Surrogate-model predictions (not first-principles results).

formula & symmetry & theory & plasma energy [eV] \\
\hline
La3Dy9In8Ga24Ag9Pt3 & P-3m1 & ML-r2SCAN & 2.86 \\